Machine-learning estimates, not calculations

{"formula": "Fm-3m Li2Se(110) on Fd-3m ZnAl2O4(110)", "xc": "estimated r2SCAN+rVV10", "work of separation [J/m²]": 1.38}
{"formula": "Sb(0001) on Na2O(110) (antifluorite structure)", "xc": "estimated r2SCAN+rVV10", "remark": "this method failed a lab check: a work of adhesion's change between two substrates", "work of separation [J/m²]": 0.47}
{"formula": "Pm-3m ZrRu(110) on P63/mmc Hf3Al3C5(0001)", "xc": "estimated r2SCAN+rVV10", "work of separation [J/m²]": 3.44}
{"formula": "tetragonal BaMoO4(001) on tetragonal AgLaOS(102)", "xc": "estimated r2SCAN+rVV10", "work of separation [J/m²]": 0.86}
{"formula": "R-3m Y2C(10-14) on I4/mmm Gd2BiO2(103)", "xc": "estimated r2SCAN+rVV10", "work of separation [J/m²]": 1.89}
{"formula": "AlB2-type YSi2(10-11) on TiSi2(111) (Fddd)", "xc": "estimated r2SCAN+rVV10", "work of separation [J/m²]": 1.7}
{"formula": "orthorhombic InGaN2(010) [wurtzite (10-10)] on orthorhombic TaVO5(100)", "xc": "estimated r2SCAN+rVV10", "work of separation [J/m²]": 0.65}
{"formula": "cubic NiMnSb(110) on tetragonal CdGeAs2(101)", "xc": "estimated r2SCAN+rVV10", "remark": "this method failed a lab check: work of separation", "work of separation [J/m²]": 1.33}
{"formula": "Cmcm CaTi2O4(001) on Fm-3m KBr(100)", "xc": "estimated r2SCAN+rVV10", "remark": "this method failed a lab check: work of separation", "work of separation [J/m²]": 0.8}
{"formula": "F-43m YPtSb(110) on Pnma Ca3AsN(100)", "xc": "estimated r2SCAN+rVV10", "work of separation [J/m²]": 1.45}
{"formula": "cubic PdCu3(100) on fcc Cu(111)", "xc": "estimated r2SCAN+rVV10", "work of separation [J/m²]": 3.44}
{"formula": "rhombohedral RbYS2(0001) on rhombohedral SmSI(0001)", "xc": "estimated r2SCAN+rVV10", "work of separation [J/m²]": 0.26}